## 1L-InSe/CoSi2(111) interface
ML-r2SCAN+rVV10 results
unrelaxed work of separation W_sep: 0.32 J/m^2

## 1L-ZrS2/Au(100) interface
ML-r2SCAN+rVV10 results
unrelaxed work of separation W_sep: 0.73 J/m^2

## 1L-PdS2/Co(0001) interface
ML-r2SCAN+rVV10 results
unrelaxed work of separation W_sep: 2.22 J/m^2

## 1L-ZrS2/Sb(0001) interface
ML-r2SCAN+rVV10 results
unrelaxed work of separation W_sep: 0.28 J/m^2

## monolayer TiS3 on Td-MoTe2
ML-r2SCAN+rVV10 results
unrelaxed work of separation W_sep: 0.32 J/m^2

## monolayer GeS on CoSi2(111)
ML-r2SCAN+rVV10 results
unrelaxed work of separation W_sep: 1.18 J/m^2

## 1L-GeSe/HfN(100) interface
ML-r2SCAN+rVV10 results
unrelaxed work of separation W_sep: 1.68 J/m^2

## 1L-SnO/Ta(100) interface
ML-r2SCAN+rVV10 results
unrelaxed work of separation W_sep: 2.40 J/m^2